These calculated values have been blurred a little, so none is exact

## m-HfO₂, Hf-site Mg next to O-site N
approximate HSE06 results
remark: the host may rearrange around Mg_Hf–N_O(+5); Mg_Hf–N_O(+5) may not be converged; the host may rearrange around Mg_Hf(+1)
Eb (energy released on pairing) for (Mg_Hf–N_O) (q = +5) from Mg_Hf (q = +1) + N_O (q = +4): 1.98 eV

## GaN, Ga-site Cd next to Ga-site Cd
approximate HSE06 results
Eb (energy released on pairing) for neutral pair from neutral constituents: -0.02 eV

## Si, substitutional C impurity next to an interstitial F atom
approximate HSE06 results
Eb (energy released on pairing) for (C_Si–Fᵢ) (q = -1) from C_Si (q = 0) + Fᵢ (q = -1): 0.53 eV

## m-ZrO₂, Zr-site Ta next to Zr-site Y
approximate HSE06 results
Eb (energy released on pairing) for n-type limit, EF = Ec: 0.34 eV

## α-quartz SiO₂ [P3₂21, trigonal], Si-site C next to O-site S
approximate HSE06 results
remark: C_Si–S_O can rearrange into a lower defect; the host may rearrange around C_Si–S_O(+2)
Eb (energy released on pairing) for (C_Si–S_O) (q = +2) from C_Si (q = +1) + S_O (q = +1): 1.7 eV